Surrogate-model predictions

At the ML-estimated r²SCAN+rVV10 level, P21/m TaSe3(001) on R-3 Mo3Te4(11-20) shows a work of separation of 0.4 J/m².

At the ML-estimated r²SCAN+rVV10 level, the YSi(001) [Cmcm]/RbO(011) [Immm] interface (remark: this method failed a lab check: work of separation) shows a work of separation of 0.7 J/m².

According to ML-estimated r²SCAN+rVV10, Pb(001) on Ca-ended CaTiO3(010) (orthorhombic perovskite structure) (remark: this method failed a lab check: a work of adhesion's change between two substrates) has a work of separation of 0.41 J/m².

According to ML-estimated r²SCAN+rVV10, the K(110) [Im-3m]/RbAlF4(001) [P4/mbm] interface (remark: this method failed a lab check: work of separation) has a work of separation of 0.27 J/m².

According to ML-estimated r²SCAN+rVV10, the CoSi2(110) [Fm-3m]/CaTiO3(001) [Pnma] interface (remark: this method failed a lab check: work of separation) has a work of separation of 1.82 J/m².

At the ML-estimated r²SCAN+rVV10 level, the Nb3Au(111) [Pm-3n]/Pt(111) [Fm-3m] interface shows a work of separation of 5.22 J/m².

At the ML-estimated r²SCAN+rVV10 level, the Zr2Ni(110) [I4/mcm]/Sc2C(10-10) [P-3m1] interface shows a work of separation of 2.67 J/m².

According to ML-estimated r²SCAN+rVV10, the Ag3PS4(100) [Pmn21]/SiO2(10-11) [P3221] interface has a work of separation of 0.95 J/m².